Rough figures, taken from calculations and perturbed at random.

For a system consisting of substitutional Al on the Si site neighboring substitutional Al on the Si site in ZrSiO<sub>4</sub> (I4<sub>1</sub>/amd, No. 141), the approximate r2SCAN metastable charge-state transition level (−/2−) referenced to the VBM is 0.23 eV.
The approximate r²SCAN+rVV10 with HSE06 band edges value of the conduction band step from the substrate to the film for the ZrO2(11-1) (P21/c)/K2PtCl6(100) (Fm-3m) interface is about 2.83 eV.
Result for substitutional Cl on the O site neighboring substitutional Si on the Al site in sapphire (Al<sub>2</sub>O<sub>3</sub>), approximate HSE06 level, pair binding energy for neutral pair from neutral constituents (positive if bound): 3.23 eV.
For substitutional C on the O site neighboring substitutional Ga on the Zr site in m-ZrO<sub>2</sub>, the approximate r2SCAN metastable charge-state transition level (2−/3−) referenced to the VBM is 2.69 eV.
